| compound | theory | remark | work of separation W<sub>sep</sub> [J m-2] |
|---|---|---|---|
| Fm-3m LaP(100) on I4/mmm Sr2TiO4(001), fit 2 | ML-r²SCAN+rVV10 | this method failed a lab check | 0.72 |
| film of cadmium sulfide (11-20) [P6<sub>3</sub>mc] on CaMg<sub>2</sub>As<sub>2</sub>(0001) [P-3m1] | ML-r²SCAN+rVV10 | this method failed a lab check | 0.80 |
| film of SrTl(100) [Pm-3m] on terbium monotelluride (100) [Fm-3m] | ML-r²SCAN+rVV10 | this method failed a lab check | 1.09 |
| film of SrCaGe(001) [Pnma] on germanium(110) [Fd-3m] | ML-r²SCAN+rVV10 | this method failed a lab check | 1.61 |
| film of zirconia(110) [Fm-3m] on indium fluoride (10-14) [R-3c] | ML-r²SCAN+rVV10 | this method failed a lab check | 2.11 |
| film of boron nitride (0001) [P6<sub>3</sub>/mmc] on tin dioxide (101) [P4<sub>2</sub>/mnm] | ML-r²SCAN+rVV10 | this method failed a lab check | 0.42 |
| film of lead selenide (100) [Fm-3m] on tungsten carbide (10-11) [P-6m2] | ML-r²SCAN+rVV10 | this method failed a lab check | 2.15 |
| film of lead iodide (0001) [P6<sub>3</sub>mc] [4H polytype] on calcium chloride (010) [Pnnm], fit 2 | ML-r²SCAN+rVV10 | this method failed a lab check | 0.12 |
| film of magnesium orthogermanate (111) [Fd-3m] on potassium telluride (111) [Fm-3m] | ML-r²SCAN+rVV10 | this method failed a lab check | 1.25 |
| Cmc21 Si2N2O(110) on Pnma SnSe(100) | ML-r²SCAN+rVV10 | this method failed a lab check | 0.92 |
| film of zinc(0001) [P6<sub>3</sub>/mmc] on lanthanum monotelluride (100) [Fm-3m] | ML-r²SCAN+rVV10 | this method failed a lab check | 1.08 |
| film of molybdenum dioxide (001) [P4<sub>2</sub>/mnm] on CaMg<sub>2</sub>Sb<sub>2</sub>(0001) [P-3m1] | ML-r²SCAN+rVV10 | this method failed a lab check | 1.52 |
| film of manganese telluride (11-20) [P6<sub>3</sub>/mmc] on zinc gallate (111) [Fd-3m] | ML-r²SCAN+rVV10 | this method failed a lab check | 1.63 |
| film of bismuth selenide (0001) [R-3m] on potassium magnesium hydride (100) [Pm-3m] | ML-r²SCAN+rVV10 | this method failed a lab check | 0.25 |
| film of beryllium aluminate (100) [Pnma] on sodium yttrium sulfide (10-14) [R-3m] | ML-r²SCAN+rVV10 | this method failed a lab check | 1.44 |
| film of tungsten carbide (10-11) [P-6m2] on Ag<sub>2</sub>SiS<sub>3</sub>(10-1) [P2<sub>1</sub>/c] | ML-r²SCAN+rVV10 | this method failed a lab check | 2.07 |
| film of HoHg(100) [Pm-3m] on copper(100) [Fm-3m], fit 4 | ML-r²SCAN+rVV10 | this method failed a lab check | 3.10 |
| film of rubidium iodide (110) [Fm-3m] on bismuth vanadate (11-1) [C2/c] | ML-r²SCAN+rVV10 | this method failed a lab check | 0.43 |
| Pmc21 InGaN2(110) [wurtzite (10-10)] on P63/mmc La(0001) | ML-r²SCAN+rVV10 | this method failed a lab check | 2.98 |
| film of tungsten disilicide (110) [I4/mmm] on Cu<sub>3</sub>Sn(100) [Pmmn], fit 2 | ML-r²SCAN+rVV10 | this method failed a lab check | 2.77 |
| film of zirconium ditelluride (0001) [P-3m1] on Pd<sub>3</sub>B(001) [Pnma] | ML-r²SCAN+rVV10 | this method failed a lab check | 1.17 |
| film of cadmium telluride (110) [F-43m] on Pd<sub>7</sub>Se<sub>2</sub>(001) [P2<sub>1</sub>/c] | ML-r²SCAN+rVV10 | this method failed a lab check | 1.45 |
| film of zirconium monogermanide (110) [Pnma] on neodymium diselenide (100) [P2<sub>1</sub>/c] | ML-r²SCAN+rVV10 | this method failed a lab check | 1.16 |
| film of Co<sub>2</sub>AlSi<sub>2</sub>(0001) [P-3m1] on zirconium nitride (100) [Fm-3m], fit 2 | ML-r²SCAN+rVV10 | this method failed a lab check | 2.28 |